# Output of a DFT surrogate (not first-principles results)

We ran ML-r2SCAN+rVV10 with HSE06 band edges on the ZrTe<sub>2</sub>–1L-MoTe<sub>2</sub> interface (remark: this method failed a lab check) and found that its electron barrier is 1.17 eV.
We ran ML-r2SCAN+rVV10 with HSE06 band edges on monolayer WSSe (S side down) on IrTe2 (remark: this method failed a lab check) and found that its electron barrier is 0.85 eV.
We ran ML-r2SCAN+rVV10 with HSE06 band edges on the Ir(110)–1L-GaTe interface (remark: this method failed a lab check) and found that its electron barrier is 0.85 eV.
We ran ML-r2SCAN+rVV10 with HSE06 band edges on the NiSi<sub>2</sub>(111)–1L-MoSi<sub>2</sub>N<sub>4</sub> interface (remark: this method failed a lab check) and found that its electron barrier is 0.83 eV.
When the AuAl<sub>2</sub>(111)–1L-Bi<sub>2</sub>Se<sub>3</sub> interface is calculated with ML-r2SCAN+rVV10 with HSE06 band edges (remark: this method failed a lab check), the electron barrier is -0.89 eV.
We ran ML-r2SCAN+rVV10 with HSE06 band edges on the Ti(11-20)–1L-Bi<sub>2</sub>Se<sub>3</sub> interface (remark: this method failed a lab check) and found that its electron barrier is -0.49 eV.
We ran ML-r2SCAN+rVV10 with HSE06 band edges on the Mo(111)–1L-WSe<sub>2</sub> interface (remark: this method failed a lab check) and found that its electron barrier is 0.68 eV.
We ran ML-r2SCAN+rVV10 with HSE06 band edges on the ZrC(100)–1L-MoS<sub>2</sub> interface (remark: this method failed a lab check) and found that its electron barrier is 0.17 eV.
When monolayer MoSSe (S side down) on Ru(10-10) is calculated with ML-r2SCAN+rVV10 with HSE06 band edges (remark: this method failed a lab check), the electron barrier is 0.71 eV.
We ran ML-r2SCAN+rVV10 with HSE06 band edges on monolayer α-In2Se3 (octahedral In down) on Os(0001) (remark: this method failed a lab check) and found that its electron barrier is -0.21 eV.
We ran ML-r2SCAN+rVV10 with HSE06 band edges on monolayer BiOCl on Ca2N (remark: this method failed a lab check) and found that its electron barrier is -0.35 eV.
We ran ML-r2SCAN+rVV10 with HSE06 band edges on the W(110)–1L-SnO interface (remark: this method failed a lab check) and found that its electron barrier is 1.75 eV.
When monolayer GaS on Pt(110) is calculated with ML-r2SCAN+rVV10 with HSE06 band edges (remark: this method failed a lab check), the electron barrier is 1.03 eV.
We ran ML-r2SCAN+rVV10 with HSE06 band edges on the W(110)–1L-MoS<sub>2</sub> interface (remark: this method failed a lab check) and found that its electron barrier is 0.79 eV.
We ran ML-r2SCAN+rVV10 with HSE06 band edges on the Bi(0001)–1L-HfSe<sub>2</sub> interface (remark: this method failed a lab check) and found that its electron barrier is 0.19 eV.
When the Nb(110)–1L-GaSe interface is calculated with ML-r2SCAN+rVV10 with HSE06 band edges (remark: this method failed a lab check), the electron barrier is 1.47 eV.
When monolayer ZrSe2 on Cu3Au(111) is calculated with ML-r2SCAN+rVV10 with HSE06 band edges (remark: this method failed a lab check), the electron barrier is 0.23 eV.
We ran ML-r2SCAN+rVV10 with HSE06 band edges on monolayer BiOCl on Sb(0001) (remark: this method failed a lab check) and found that its electron barrier is -0.04 eV.
When the Cu(111)–1L-SnSe interface is calculated with ML-r2SCAN+rVV10 with HSE06 band edges (remark: this method failed a lab check), the electron barrier is 0.71 eV.
We ran ML-r2SCAN+rVV10 with HSE06 band edges on the As(01-12)–1L-SnSe interface (remark: this method failed a lab check) and found that its electron barrier is 1.02 eV.
We ran ML-r2SCAN+rVV10 with HSE06 band edges on the Zr(0001)–1L-SnS<sub>2</sub> interface (remark: this method failed a lab check) and found that its electron barrier is 1.10 eV.
When the Ta<sub>2</sub>Se–1L-BiOBr interface is calculated with ML-r2SCAN+rVV10 with HSE06 band edges (remark: this method failed a lab check), the electron barrier is -0.41 eV.
When the Sn(101)–1L-PdS<sub>2</sub> interface is calculated with ML-r2SCAN+rVV10 with HSE06 band edges (remark: this method failed a lab check), the electron barrier is 0.49 eV.
We ran ML-r2SCAN+rVV10 with HSE06 band edges on the TiC(100)–1L-GaSe interface (remark: this method failed a lab check) and found that its electron barrier is 1.04 eV.
When the IrTe<sub>2</sub>–1L-GaTe interface is calculated with ML-r2SCAN+rVV10 with HSE06 band edges (remark: this method failed a lab check), the electron barrier is 1.06 eV.
When monolayer SnSe on PdBi2 is calculated with ML-r2SCAN+rVV10 with HSE06 band edges (remark: this method failed a lab check), the electron barrier is 0.60 eV.
We ran ML-r2SCAN+rVV10 with HSE06 band edges on the Mg(0001)–1L-α-In<sub>2</sub>Se<sub>3</sub> (tetrahedral In down) interface (remark: this method failed a lab check) and found that its electron barrier is 0.07 eV.
We ran ML-r2SCAN+rVV10 with HSE06 band edges on the WSi<sub>2</sub>(110)–1L-MoSi<sub>2</sub>N<sub>4</sub> interface (remark: this method failed a lab check) and found that its electron barrier is 0.38 eV.
When the IrO<sub>2</sub>(110)–1L-phosphorene interface is calculated with ML-r2SCAN+rVV10 with HSE06 band edges (remark: this method failed a lab check), the electron barrier is 0.30 eV.
When monolayer WSi2N4 on PtTe is calculated with ML-r2SCAN+rVV10 with HSE06 band edges (remark: this method failed a lab check), the electron barrier is 1.73 eV.
We ran ML-r2SCAN+rVV10 with HSE06 band edges on the Ti(0001)–1L-Bi<sub>2</sub>Te<sub>3</sub> interface (remark: this method failed a lab check) and found that its electron barrier is -0.61 eV.
We ran ML-r2SCAN+rVV10 with HSE06 band edges on the Sb(0001)–1L-phosphorene interface (remark: this method failed a lab check) and found that its electron barrier is 0.54 eV.